At the ML-hybrid DFT (HSE06) level, FrNaF3 (C2/m) shows a predicted band gap of 3.2 eV.

At the ML-hybrid DFT (HSE06) level, Au1 Cs3 Ge3 Sn1 (P-4m2, No. 115) shows a predicted band gap of 1.4 eV.

According to ML-hybrid DFT (HSE06), Ca6 Ge8 H16 N6 S2 (P-1, No. 2) has a predicted band gap of 2.8 eV.

According to ML-DD-r²SCANH with spin-orbit coupling, Na6Li2BeZn3F16 (P-1) has a predicted band gap of 10.8 eV.